Estimates, from a fitted model

For each compound: ML-estimated total thermal conductivity [W/(cm K)]; ML-estimated enthalpy of formation [eV/atom]; ML-estimated Debye temperature [K]; ML-estimated Young's modulus [GPa]
AgSbO2 (space group No. 225) is 0.0131 -0.99 207 45.1
CrBi2 (space group No. 129) is 0.060 0.01 154 53
Al2Co is 0.320 -0.40 578 202
Sb2Se0.97S2.03 is 0.0108 -0.28 202 39.8
Zn3SnO is 0.184 -0.46 203 46.4
MnBiRh is 0.119 -0.23 196 77
CoPH2O5 is 0.0354 -1.72 511 111
Re2Se2O13 (space group No. 32) is 0.0333 -1.10 265 53
KBiTe2 is 0.0078 -0.61 166 39.7
AsEuPSn is 0.0183 -0.77 210 67
V4P2O15 is 0.0415 -2.34 465 99
Sc4AsS3 is 0.202 -2.01 440 143
Zn2GeAs4 is 0.0245 -0.23 286 82
ZnSnSbP is 0.0296 -0.20 279 78
La6CoP2 is 0.0146 -0.78 196 65
Mg2NbAs2PO12 is 0.0291 -2.35 471 112
ordered Ta0.5Nb1.5S3 is 0.0400 -1.28 378 165
Y2Te2O (space group No. 166) is 0.0203 -2.42 231 73
K3BO3 is 0.0154 -2.20 304 35.5
AsFeZr is 0.059 -0.85 375 212
SmSCl (space group R-3m) is 0.0165 -2.50 235 57
NaAlSnTe2Se is 0.0053 -0.69 169 31.3
La6WO12 is 0.0216 -3.52 370 148
SrFe2(SeS3)4 is 0.0144 -0.40 216 30.6